* LiSrP [No. 62]: ML-HSEsol electronic permittivity 6.90
* NaLi8NSe3 [No. 221]: ML-r2SCAN electronic permittivity by r2SCAN 4.33
* AuSbS3 [P-1]: ML-r2SCAN and r2SCAN+rVV10 electronic permittivity 9.4
* Sr2GaTaO6 [No. 87]: ML-HSE06 electronic permittivity 3.99
* Na3Ca3IO8 [No. 166]: ML-HSE06, on the structure from r2SCAN+U electronic permittivity 2.85
* C12H11F3N6 [No. 2]: ML-r2SCAN electronic permittivity by r2SCAN 2.66
* BeInAlSiN4 [No. 7]: ML-r2SCAN and HSE06 electronic permittivity 4.67
* CaZrAlB2NO10 [P-1]: ML-HSE06 electronic permittivity 3.03
* Th2O(NbO4)2 [Cmce]: ML-r2SCAN electronic permittivity 4.38
* BaHI [P-1]: ML-r2SCAN electronic permittivity by r2SCAN 3.96
* Be4SiO6 [No. 71]: ML-HSE06 electronic permittivity 2.81
* KIn(SO4)2 [No. 147]: ML-HSE06 electronic permittivity 2.42
* Sr3V10SbO26 [Pmmn]: ML-r2SCAN electronic permittivity 4.37
* GaFeGeO4 [No. 91]: ML-HSE06 electronic permittivity 4.70
* Ga2Ti3Si2O13 [P31m]: ML-r2SCAN electronic permittivity by r2SCAN 4.14
* CrH2CPO6 [No. 12]: ML-HSE06 electronic permittivity 2.78
* Ca2Sn3O8 [C2/m]: ML-r2SCAN electronic permittivity 3.43
* LiFeF4 [No. 11]: ML-HSE06, on the structure from r2SCAN+U electronic permittivity 2.32
* MgIn2SnP4 [I-4]: ML-r2SCAN electronic permittivity by r2SCAN 9.0
* Mg3BeS4 [P-43m]: ML-r2SCAN electronic permittivity 4.04
* TlAgGe9S17 [P-1]: ML-HSE06 electronic permittivity 5.42
* Si10B5As3P2O40 [P-4]: ML-HSE06 electronic permittivity 2.37
* Cu7RuV8O32 [P1]: ML-HSE06 electronic permittivity 6.48
* Mg4BeSi10O25 [No. 13]: ML-r2SCAN electronic permittivity by r2SCAN 2.34